Estimates from a network trained on simulations for real and hypothetical materials.

A (201) slab of TaIn (P4/mmm, tetragonal) was studied in ML-r²SCAN+rVV10, where its work function Φ equals 4.27 eV.

Within ML-r2SCAN meta-GGA, a (011) slab of PdSn2 (Fddd, orthorhombic) is found to have a work function Φ of 4.34 eV.

A (112) slab of HfMo2Al4 (I4/mmm, tetragonal) was studied in ML-r2SCAN meta-GGA, where its work function Φ equals 4.26 eV.

Within ML-r²SCAN+rVV10, the (110) surface of Ba3AuN (P4/mmm) is found to have a work function Φ of 2.41 eV.

Within ML-r2SCAN meta-GGA, a (10-10) slab of KTh2Te3 (P-3m1, trigonal) is found to have a work function Φ of 3.04 eV.

A (110) slab of Ta10Ir2Pt3W8 (Immm, orthorhombic) was studied in ML-r2SCAN meta-GGA, where its work function Φ equals 4.52 eV.

Within ML-r²SCAN+rVV10, a (40-1) slab of Sb7O (C2/m, monoclinic) is found to have a work function Φ of 4.39 eV.

A (100) slab of CsCo4As4 (Cmmm, orthorhombic) was studied in ML-r2SCAN meta-GGA, where its work function Φ equals 1.96 eV.